| compound | symmetry | case | theory | remark | result |
|---|---|---|---|---|---|
| Yb₂Ir₂Ga₃ | C2/m | - | ML-r2SCAN meta-GGA | - | ΔEf -0.77 eV/atom |
| Ba₃GaBi₃(100) slab | Cmce | from the bulk band edges | ML-r²SCAN+rVV10 | - | VBM depth below vacuum 3.40 eV |
| two-layer TaFeSe₃ | - | - | ML-r²SCAN+rVV10 | this method failed a lab check | work of adhesion (Wad) 0.315 J/m2 |
| C6H18HfN4Se3Sn | P-1 | - | ML-HSE06 hybrid DFT | - | predicted band gap Eg 3.24 eV |
| Be₅Sb₂Te₄ | I4₁/amd | Al-for-Be substitution (Al_Be) | an ML model of the study of a defect (r²SCAN+rVV10, against HSE06's band edges) | further charges may be stable | defect formation energy at mid-gap under the most favorable growth conditions 0.92 eV |
| CrRh₃O₆ | P2₁/c | - | ML-PBEsol+U | without LO-TO splitting | top zone-centre optical mode 660 cm-1 |
| GaAsSb (Sb content 93.75%)/InGaSb (In content 6.25%) heterostructure, coherently strained to (001)-oriented GaAs | - | - | ML-HSE06 with spin–orbit coupling | this method failed a lab check | conduction band lineup (In₀.₀₆₂₅Ga₀.₉₃₇₅Sb measured from GaAs₀.₀₆₂₅Sb₀.₉₃₇₅) -0.05 eV |
| LaY(AsO4)2 | I-4m2 | - | ML-HSE06 hybrid DFT | - | predicted band gap Eg 5.96 eV |
| Sn₃O₂(101̄0) slab | R3̄c | - | ML-r2SCAN meta-GGA | - | work function Φ 4.18 eV |
| PuCu4Fe8 | I4/mmm | - | ML-r2SCAN meta-GGA | - | ρ(300 K) 31.9 μΩ-cm |
| non-crystalline Fe₀.₇₈Zr₀.₀₉Pd₀.₀₅Si₀.₀₈ | - | - | ML-r2SCAN meta-GGA | a learned potential made the glass | E_form 0.00 eV/atom |
| C₁₀H₁₀Cl₂ | P2₁ | - | ML-r²SCAN+rVV10 | - | ΔEf -0.07 eV/atom |
| MgB2O(OH)6 | P42/n | (120) surface, from the bulk band edges | ML-HSE06 hybrid DFT | - | VBM depth below vacuum 7.96 eV |
| C₆H₈Li₂O₁₀S₂ | P1̄ | - | ML-r2SCAN meta-GGA | - | static εr 4.63 |
| LaCo₂Ge₂(001) slab | I4/mmm | - | ML-r2SCAN meta-GGA | - | ΔE_H* (r2SCAN) -0.23 eV |
| Al₃Ru₄Pt | P4/mmm | neutral Al-site vacancy (V_Al), Al-rich conditions | ML-r2SCAN meta-GGA | - | E_form 3.77 eV |
| La₂SbH₃ | C2/m | - | ML-HSEsol | - | ΔEf -0.92 eV/atom |
| CaSr4 | C2/m | - | ML-r2SCAN meta-GGA | - | plasma frequency 2.68 eV |
| BaAg₈Se₅ | P2₁/m | - | ML-r2SCAN meta-GGA | - | effective mass of holes 0.59 m₀ |
| La₂MgAl₆ | P3̄m1 | - | ML-r2SCAN meta-GGA | - | modulus of rigidity 47.1 GPa |
| Sr3LaScN4 | P1 | Be on Sr's site | ML-r²SCAN with HSE06 band edges | further charges may be stable | acceptor ionization energy (0/-) 2.00 eV |
| bilayer ScAgP2S6 | - | - | ML-r²SCAN+rVV10 | this method failed a lab check | work of adhesion (Wad) 0.242 J/m2 |
| Ca₂HfWC₂N₂ | P6₃/mmc | - | ML-r2SCAN meta-GGA | - | ΔEf -0.92 eV/atom |
| NaBiO₂ | Fd3̄m | - | ML-r²SCAN+rVV10 | - | predicted band gap Eg 2.34 eV |